* InN2Sc2(11-20) surface (P6_3/mmc): ML-r2SCAN E_surf 1.31 J/m2
* Mg4Zr3(118) surface (I4/mmm): ML-r2SCAN+rVV10 E_surf 1.37 J/m2
* AsCaP(010) surface (Cc): ML-r2SCAN E_surf 0.68 J/m2
* Al14GaMn(001) surface (P4/mmm): ML-r2SCAN E_surf 0.96 J/m2